Machine-learning estimates, not calculations

Within ML-r2SCAN+rVV10, YNi2(110) [Fd-3m] on a Ta(110) [Im-3m] substrate is found to have an interfacial work of separation of 4.2 J m-2.
Within ML-r2SCAN+rVV10, P63/mmc Co(10-11) on Pm-3m ZrRh3(100) is found to have an interfacial work of separation of 4.2 J m-2.
Within ML-r2SCAN+rVV10, NbGa3(001) [I4/mmm] on a Ba3GeO(010) [Pnma] substrate (remark: this method failed a lab check: work of separation) is found to have an interfacial work of separation of 1 J m-2.
Within ML-r2SCAN+rVV10, In(110) [I4/mmm] on a PtSb(10-10) [P63/mmc] substrate is found to have an interfacial work of separation of 1.5 J m-2.
Pd(111) [Fm-3m] on a CuPN2(110) [I-42d] substrate was studied in ML-r2SCAN+rVV10 (remark: this method failed a lab check: work of separation), where its interfacial work of separation equals 2.4 J m-2.
Be(10-11) [P63/mmc] on a TaP(103) [I41md] substrate was studied in ML-r2SCAN+rVV10, where its interfacial work of separation equals 2.6 J m-2.
Pm-3m MgPd(110) on Pm-3m FeNi3(111) was studied in ML-r2SCAN+rVV10, where its interfacial work of separation equals 3.4 J m-2.
Within ML-r2SCAN+rVV10, Lu2WO6(001) [P2/c] on a Cs2SnCl6(110) [Fm-3m] substrate is found to have an interfacial work of separation of 0.6 J m-2.